README: all listed values are machine-learned estimates of what the stated method would give and should not be cited as calculations or measurements. Some random noise has been added.

Our ML-estimated r2SCAN estimate of the segregation energy for VRh on Si(001) with substitutional Bi at the interface (remark: an idealized interface) is -1.2 eV.
This section concerns Ga substituting for Si sitting between the Er (hcp) film and the Si(111) surface (remark: an idealized interface), whose dopant segregation energy (best interface site relative to the semiconductor interior, negative if the interface is preferred) in ML-estimated r2SCAN is about -0.9 eV.
ML-estimated r2SCAN puts the dopant segregation energy (positive if the dopant prefers the semiconductor interior to every interface site) for an interface between Hf5Si3 (Mn5Si3 type) and Ge(110) containing an extra N atom between lattice sites (remark: an idealized interface) at about -3.1 eV.
For one F atom in an interstitial position located at the Si(111)/Yb boundary (remark: an idealized interface), we find the ML-estimated r2SCAN interface segregation energy (referenced to the dopant inside the semiconductor, negative if the best interface site attracts it) to be -2.3 eV.
Note that the ML-estimated r2SCAN dopant segregation energy (best interface site relative to the semiconductor interior, negative if the interface is preferred) for Pt at an interstitial site at the SiGe(110) face beneath a layer of Er2Pt (remark: an idealized interface) is -2.5 eV.
Our ML-estimated r2SCAN estimate of the segregation energy (negative when the best interface site is more stable than a site inside the semiconductor) for substitutional Bi at the boundary between SiGe(110) and a film of PdSi (remark: an idealized interface) is -1.42 eV.
Our ML-estimated r2SCAN estimate of the bulk-to-interface transfer energy (dopant energy at the best interface site minus that in the semiconductor) for Ag at an interstitial site placed at the Ti2Pd3 (relaxed from COD 1522188)-on-Si(001) interface (remark: an idealized interface) is -1.8 eV.
Applied to Te at a site normally held by Si located at the Si(001)/amorphous Si0.9Ge0.1O2 boundary (remark: an idealized interface; a learned potential made the glass), ML-estimated r2SCAN gives the segregation energy per dopant atom as -2.1 eV.
The ML-estimated r2SCAN number for the bulk-to-interface segregation energy of Al at a site normally held by Si placed at the Sc3Si5-on-SiGe(110) interface (remark: an idealized interface) is about -0.32 eV.
The solute segregation energy (energy with the dopant at its preferred interface site less that with it in the semiconductor) that ML-estimated r2SCAN assigns to YGe (CrB type) on Si(001) with an interstitial Na atom at the interface (remark: an idealized interface) is -1.43 eV.
Checked the ML-estimated r2SCAN solute segregation energy (energy with the dopant at its preferred interface site less that with it in the semiconductor) for Se at a site normally held by Si placed at the PtSn4-on-SiGe(001) interface (remark: an idealized interface) and got -1.9 eV.
For the segregation energy per atom (most stable interface position minus a position inside the semiconductor) for Se occupying one Ge site at the buried interface of V3Ge (relaxed from COD 1538974)-covered Ge(110) (remark: an idealized interface), the ML-estimated r2SCAN value is about -2.41 eV.
The ML-estimated r2SCAN segregation energy for BaSi6 on Si(001) with a substitutional Ga atom at the interface (remark: an idealized interface) is -0.7 eV.
Entry for Cr at an interstitial site placed at the ScSn2-on-Si(110) interface (remark: an idealized interface): ML-estimated r2SCAN bulk-to-interface transfer energy (dopant energy at the best interface site minus that in the semiconductor) = -1.0 eV.
With exchange and correlation described by ML-estimated r2SCAN, the interface segregation energy (lowest-energy interface site minus semiconductor bulk site) for an interstitial Ta atom at the interface that Si(110) forms with Ir (remark: an idealized interface) is about -2.60 eV.
Checked the ML-estimated r2SCAN segregation energy (minimum dopant energy over interface sites minus its energy within the semiconductor) for substitutional Te on the Si site at an interface site in the amorphous Y0.6B0.4O1.5/Si(001) stack (remark: an idealized interface; a learned potential made the glass) and got -1.5 eV.
In the ML-estimated r2SCAN description of the B-on-Si substitution where CrGe meets Si(111) (remark: an idealized interface), the solute segregation energy (energy with the dopant at its preferred interface site less that with it in the semiconductor) is -0.4 eV.
The value we adopt for the ML-estimated r2SCAN interfacial dopant segregation energy of the Hf5Si3/Ge(111) interface with a single Cr interstitial (remark: an idealized interface) is -2.8 eV.
